Machine-learning estimates for materials that may not exist:

When La3Ti on amorphous HfO2 is calculated with ML-DFT (r2SCAN) (remark: a learned potential made the glass), the unrelaxed work of separation is 3.28 J m-2.
When an AuCd/a-ZrO2 stack is calculated with ML-DFT (r2SCAN) (remark: a learned potential made the glass), the unrelaxed work of separation is 0.68 J m-2.
When a largely disordered AlPb/a-ZrO2 stack, with 2 interfacial O atoms per nm² is calculated with ML-DFT (r2SCAN) (remark: a learned potential made the glass), the unrelaxed work of separation is 2.37 J m-2.
We ran ML-DFT (r2SCAN) on a Sb3Al/a-Al2O3 stack (remark: a learned potential made the glass) and found that its unrelaxed work of separation is 0.92 J m-2.
When a La3Ca/a-Al2O3 stack is calculated with ML-DFT (r2SCAN) (remark: a learned potential made the glass), the unrelaxed work of separation is 3.00 J m-2.
When Ti3Fe on amorphous HfO2 is calculated with ML-DFT (r2SCAN) (remark: a learned potential made the glass), the unrelaxed work of separation is 3.81 J m-2.
We ran ML-DFT (r2SCAN) on a TiZn/a-HfO2 stack, with 7 interfacial O atoms per nm² (remark: a learned potential made the glass) and found that its unrelaxed work of separation is 3.58 J m-2.
We ran ML-DFT (r2SCAN) on a crystalline ZrC/a-ZrO2 stack (remark: a learned potential made the glass) and found that its unrelaxed work of separation is 2.08 J m-2.
We ran ML-DFT (r2SCAN) on Ti3Fe on amorphous Al2O3 with 7 O/nm² between them (remark: a learned potential made the glass) and found that its unrelaxed work of separation is 2.65 J m-2.
We ran ML-DFT (r2SCAN) on an Y3W/a-Al2O3 stack (remark: a learned potential made the glass) and found that its unrelaxed work of separation is 3.63 J m-2.
When a Pt3Os/a-Al2O3 stack, with 2 interfacial O atoms per nm² is calculated with ML-DFT (r2SCAN) (remark: a learned potential made the glass), the unrelaxed work of separation is 1.63 J m-2.
We ran ML-DFT (r2SCAN) on a crystalline Nb3Ti/a-HfSiO4 stack (remark: a learned potential made the glass) and found that its unrelaxed work of separation is 2.56 J m-2.